Task: estimate the ML-r2SCAN with HSE06 band edges result for an yttrium dopant on an aluminum site in Ga9In3Al4P16 in Pbcm (optimal growth conditions for forming the defect) (remark: further charges may be stable).
Answer: defect formation energy at mid-gap 1.77 eV

Task: estimate the ML-r2SCAN meta-GGA result for Ti at infinite dilution in Al in Fm-3m.
Answer: enthalpy of solution from the pure element -1.15 eV

Q: What does ML-r2SCAN+rVV10 give for In15Cd4Zn5La8 in P-1?
A: The ΔHf is -0.52 eV/atom.

Task: estimate the ML-r2SCAN+rVV10 with HSE06 band edges result for the magnesium selenide (100)/calcium orthostannate (010) heterojunction.
Answer: band offset VBM(film) − VBM(substrate) 2.13 eV

Task: estimate the ML-RPBE result for a (11-20)-oriented surface of Ag5LaIr6 in P-3m1.
Answer: Ead of H using RPBE -0.56 eV

Task: estimate the ML-r2SCAN+rVV10 result for Rb2Fe2USe6 in P312.
Answer: mh* 5.4 m0

Task: estimate the ML-HSE06 hybrid DFT result for a bromine dopant on a selenium site in Fr2SeF6 in P-3m1 (remark: further charges may be stable).
Answer: (+1/0) charge transition level above the VBM 2.54 eV

Q: What does ML-r2SCAN meta-GGA give for a (001)-oriented surface of CsBO2 in P2_1/c?
A: The E_vac − E_VBM is 4.28 eV.

Task: estimate the ML-r2SCAN+rVV10 result for amorphous 90.7GeO2-9.3Ta2O5 (mol%) (remark: a learned potential made the glass).
Answer: density 4.39 g cm⁻³

Q: What does an ML model of the study of adsorption in HSE06 (starting from r2SCAN's structures) give for the (114) surface of Ni8Si in I4/mmm?
A: The DFT-HSE06 adsorption energy of atomic hydrogen is -0.78 eV.

Q: What does ML-HSE06 hybrid DFT give for a barium dopant on a silver site in Al2CuAgS4 in I-42m (remark: further charges may be stable)?
A: The (+1/0) charge transition level above the VBM is 2.47 eV.

Task: estimate the ML-r2SCAN+rVV10 result for a two-layer LiNH3I slab (remark: this method failed a lab check).
Answer: W_sep 0.272 J m-2